formula  space group  system  theory  remark  result
Sc7Ge7BiB8O38  C2  -  ML-HSE  -  predicted band gap 5.3 eV
Sc<sub>2</sub>TeSe<sub>2</sub>  Immm, no. 71  substitutional Cl on the Te site (ClTe)  ML-r2SCAN+rVV10 with HSE06 band edges  further charges may be stable  transition level above valence band (0/-1) 1.6 eV
KNi<sub>3</sub>(CO<sub>3</sub>)<sub>4</sub>  R32, no. 155  (12-32) facet  ML-r²SCAN  -  work function 5.7 eV
Ca<sub>3</sub>Ga<sub>2</sub>O<sub>12</sub>  Fd-3m, no. 227  Ca self-interstitial (Ca<sub>i</sub>)  ML-HSE  further charges may be stable  transition level above valence band (+1/0) 2.7 eV
PbLaRhTiO6  P-1  -  ML-r2SCANh  -  predicted band gap 2.0 eV
Ca<sub>5</sub>Cd<sub>2</sub>In<sub>2</sub>O<sub>10</sub>  P2<sub>1</sub>/m, no. 11  -  ML-r²SCAN  -  predicted band gap 2.2 eV
non-crystalline 53Al<sub>2</sub>O<sub>3</sub>-23Sc<sub>2</sub>O<sub>3</sub>-16Ta<sub>2</sub>O<sub>5</sub>-8Ga<sub>2</sub>O<sub>3</sub> (mol%)  -  -  an ML model of a learned potential  -  density 4.4 g/cm³
K3ScNp2O9  P-3m1  -  ML-r²SCAN  -  electronic permittivity 4.9
non-crystalline Ge<sub>46</sub>As<sub>23</sub>Se<sub>31</sub>  -  -  ML-r2SCAN+rVV10  a learned potential made the glass  density 4.9 g/cm³
monolayer MoS2 on Cd(10-10)  -  -  ML-r2SCAN+rVV10  -  unrelaxed work of separation 0.4 J/m²
amorphous Ge29Sb24Te47  -  -  ML-r2SCAN+rVV10  a learned potential made the glass  density 5.7 g/cm³
NiO<sub>2</sub> (nickel(IV) oxide)  P-3m1, no. 164  substitutional N on the O site (NO)  ML-HSE  further charges may be stable  transition level above valence band (0/-1) 1.6 eV
bilayer LaOI  -  -  ML-r2SCAN+rVV10  this method failed a lab check  work of separation 0.26 J/m²
Ba<sub>3</sub>La(CN<sub>2</sub>)<sub>2</sub>F<sub>5</sub>  Cm, no. 8  F<sub>i</sub> migration, ion charge: -1, path: the easiest  ML-HSE06 on a learned potential's paths  -  migration barrier 0.4 eV
MgTiRhPd  F-43m, no. 216  -  ML-GGA-PBEsol  -  bulk modulus 159 GPa
Ca<sub>4</sub>C<sub>3</sub>S  R3m, no. 160  -  ML-r2SCAN+rVV10  -  formation energy -0.7 eV per atom
Rb<sub>6</sub>YZnBi<sub>10</sub>  Cmmm, no. 65  -  ML-HSE  -  predicted band gap 0.0 eV
clinobarylite (BaBe<sub>2</sub>Si<sub>2</sub>O<sub>7</sub>)  -  substitutional Mo on the Be site (MoBe)  ML-r2SCAN with HSE06 band edges  further charges may be stable  transition level above valence band (0/-1) 6.0 eV
monolayer WSSe (Se side down) on graphite  -  -  ML-r2SCAN+rVV10  -  unrelaxed work of separation 0.3 J/m²
Sc<sub>6</sub>BiSe<sub>5</sub>  C2/m, no. 12  (1 0 0) facet  ML-r²SCAN  -  work function 3.1 eV
CuAlGeSe<sub>4</sub>  I-4, no. 82  -  ML-r²SCAN  -  shear modulus 27 GPa
La<sub>7</sub>GaZr<sub>6</sub>N<sub>14</sub>  R-3, no. 148  (10-10) facet  ML-r²SCAN  -  surface energy 1.0 J/m²
Ba<sub>2</sub>Sr<sub>4</sub>InSb<sub>7</sub>  Fd-3m, no. 227  -  ML-HSE  -  predicted band gap 0.5 eV
Ir (iridium)  Fm-3m, no. 225  single copper impurity atom  ML-r²SCAN  -  heat of solution from its element 0.5 eV